Estimates from a network trained on simulations for known or invented materials:

formula, functional, remark, interface separation energy [J/m²]
sodium bromide (100)/BaAu₂O₄ (112) junction, ML-r2SCAN+rVV10, this method failed a lab check, 0.7
Fm-3m Th(100) on P21/c Ba2TiO4(010), ML-r2SCAN+rVV10, this method failed a lab check, 0.9
PrCuS₂ (001)/lithium oxide (111) junction, ML-r2SCAN+rVV10, this method failed a lab check, 0.5
beryllium selenide (110)/scandium vanadate (101) junction, ML-r2SCAN+rVV10, this method failed a lab check, 0.7
Mo₃Ge (100)/HfRu (111) junction, ML-r2SCAN+rVV10, this method failed a lab check, 4.9
arsenic triselenide (010)/Ca₃SiO (001) junction, ML-r2SCAN+rVV10, this method failed a lab check, 1.5
SrTiN₂ (001)/InGaSb₂ (100) [zincblende (110)] junction, ML-r2SCAN+rVV10, this method failed a lab check, 0.5
mercuric fluoride (100)/titanium disulfide (0001) junction, ML-r2SCAN+rVV10, this method failed a lab check, 0.5
"nickel (100)/barium orthotitanate (001) junction, lattice match 2", ML-r2SCAN+rVV10, this method failed a lab check, 1.0
"Fm-3m Pt(100) on Pm-3m ZrIr3(100), fit 2", ML-r2SCAN+rVV10, this method failed a lab check, 6.0
potassium fluoride (100)/gallium selenide (0001) (P6₃/mmc) junction, ML-r2SCAN+rVV10, this method failed a lab check, 0.2
nickel arsenide (10-10)/PtSn (10-11) junction, ML-r2SCAN+rVV10, this method failed a lab check, 2.0